Within ML-r2SCAN with HSE06's shift, S0.48Ta0.3Se0.22 glass (remark: a learned potential made the glass; this method failed a lab check) is found to have an estimated Tauc gap of 2.10 eV.
Hf2Au on O-terminated diamond(001) was studied in ML-r²SCAN, where its interface energy equals -5.67 J/m².
Within ML-r2SCAN+rVV10, a (001)-oriented surface of Cs2CaSnCl6 (cesium calcium tin chloride) [P4] is found to have a surface energy of 0.23 J/m2.
Within ML-r2SCAN with HSE06 band edges, Li substituting for Cd in ordered Mg0.8Cd0.2S [I-4m2] (defect formation energy minimized over growth conditions) (remark: further charges may be stable) is found to have a formation energy with Fermi level in mid gap of 0.26 eV.
Within ML-r2SCAN+rVV10, Os(0001) on Si-ended Mo5Si3(110) (W5Si3 structure) (remark: this method failed a lab check) is found to have a work of separation of 4.41 J/m².
Within ML-r²SCAN, the a-SiO2/NiTc interface (remark: a learned potential made the glass) is found to have a unrelaxed work of separation of 0.86 J/m².
Within ML-r²SCAN, B0.56W0.31Ir0.13 glass (remark: a learned potential made the glass) is found to have a density of 14.01 g/cm³.
Li5Zn2SeSN3 [P63mc] was studied in ML-HSE, where its electronic permittivity equals 5.03.
Within ML-r²SCAN, Ca3AuAl3Ge2 [Cmmm] is found to have an estimated band gap of 0.00 eV.
Within ML-r²SCAN, Ru solute in Al at 900 K is found to have a free energy of segregation to grain boundaries of -0.47 eV.
Within ML-r2SCAN+rVV10, Cs10Na5In4At2Br17 [R3] is found to have a shear modulus of 6.2 GPa.
Within ML-r2SCAN with HSE06 band edges, a Nb antisite on the Sc site in Sr2ScNbO6 (strontium scandium niobium oxide) [I4/m] (remark: further charges may be stable) is found to have a transition level above valence band (0/-1) of 4.27 eV.
Within ML-r2SCAN+rVV10, Si0.85Mg0.12Al0.03O1.86 glass (remark: a learned potential made the glass) is found to have a density of 2.32 g/cm³.
In0.4375Ga0.5625As/ZnS0.25Se0.75 on GaAs(001) was studied in ML-HSE06+SOC (remark: this method failed a lab check), where its electron barrier from the first layer into the second equals 0.50 eV.
Within ML-r2SCAN+rVV10, LaGaSe3 (lanthanum gallium selenide) [C2/m] is found to have a mean electron mass of 0.51 m_e.
A (001)-oriented surface of Pd9GaSb2 (palladium gallium antimonide) [P4/mmm] was studied in ML-r²SCAN, where its surface energy equals 1.31 J/m2.
Within ML-HSE06+SOC, GaP1−xSbx (x = 0.5)/InP, (001) orientation, at the in-plane lattice constant of In0.1875Al0.8125As (remark: this method failed a lab check) is found to have a hole barrier from the first layer into the second of 0.63 eV.
Ge on P's site in FeP2 [Pnnm] (in the growth that favours it most) was studied in ML-r2SCAN with HSE06 band edges (remark: further charges may be stable), where its formation energy with Fermi level in mid gap equals 1.11 eV.
Within ML-r2SCAN with HSE06's shift, a-Nb2O5–Ta2O5–TiO2 (44.6 mol% Nb2O5, 20.7 mol% Ta2O5, 34.7 mol% TiO2) (remark: a learned potential made the glass; this method failed a lab check) is found to have an estimated Tauc gap of 4.18 eV.
Within ML-r2SCAN with HSE06 band edges, Se on O's site in SrO [Fm-3m] (remark: further charges may be stable) is found to have a transition level above valence band (0/-1) of 5.24 eV.
Cs7Pb7O9(BO3) [R3] was studied in ML-r2SCAN+rVV10, where its estimated band gap equals 2.31 eV.
A (010)-oriented surface of Fe3Sb (iron antimonide) [Cmcm] was studied in ML-r²SCAN, where its surface energy equals 0.65 J/m2.
silicon zirconium oxynitride glass (Si0.92Zr0.08O1.556N0.296) was studied in ML-r2SCAN with HSE06's shift (remark: a learned potential made the glass; this method failed a lab check), where its estimated Tauc gap equals 4.91 eV.
Within ML-HSE06+SOC, In0.125Al0.6875Ga0.1875N/In0.3125Al0.1875Ga0.5N, (0001) orientation, at the in-plane lattice constant of GaN (remark: this method failed a lab check) is found to have an electron barrier from the first layer into the second of -1.01 eV.